Machine-learning estimates, not calculations

crystal; symmetry; case; functional; remark; result
A-La2O3; -; C on the La site paired with P replacing an O atom; estimated HSE06; -; complex binding energy, C_La(+1) + P_O(+3) → C_La–P_O(+4) 2.7 eV
GaP; F-43m; -1 state of vacancy-assisted Br on P sites (with V_P), zinc-blende; ML-estimated r2SCAN; -; migration barrier 2.96 eV
beta-Ga2O3; C2/m; S on O's site next to interstitial Cl; ML-predicted HSE06; shallow levels aren't counted; transition level above valence band (+5/+3) 0.86 eV
wurtzite ZnO; -; nearest-neighbor pair of a nickel interstitial and boron replacing a zinc atom; estimated HSE06; shallow levels aren't counted; transition level above valence band (+3/+2) 0.54 eV
2H-MoS2; -; silicon replacing a molybdenum atom beside phosphorus substituting for sulfur; estimated HSE06; shallow levels aren't counted; ε(-1/-2) − E_V 0.92 eV
cubic BAs; F-43m; Ge in place of one B atom next to a V_B vacancy; ML-HSE06; -; reaction energy gain for Ge_B(+1) + v_B(-3) → Ge_B–v_B(-2) 1.63 eV
In0.5Ga0.5As, with In and Ga in alternate (001) planes (the real alloy is mostly random); -; 1NN complex of Zn at a site normally held by Ga with a single Al atom replacing In; ML-estimated HSE06; -; binding energy (positive if they attract) (between neutral defects) -0.01 eV
alpha-quartz SiO2; P3221; S_O-Be_i pair; ML-HSE06; -; binding energy associated with S_O(0) + Be_i(0) → S_O–Be_i(0) 0.35 eV
CaF2; Fm-3m; -2 state of interstitially diffusing Si, fluorite-type; ML-r2SCAN; -; diffusion barrier 0.99 eV
cubic In2O3; -; Ba_In-S_O pair; ML-HSE06; -; binding energy in the neutral charge state 1.08 eV
4H-SiC; -; P-on-C substitution as a nearest neighbour of the Bi_Si substitutional defect; ML-estimated HSE06; -; binding energy associated with Bi_Si(-1) + P_C(+1) → Bi_Si–P_C(0) 0.58 eV
wurtzite AlN; -; first-neighbour pair formed by O at a site normally held by N and La at a site normally held by Al; surrogate HSE06; shallow levels aren't counted; transition level above valence band (+1/-1) 4.9 eV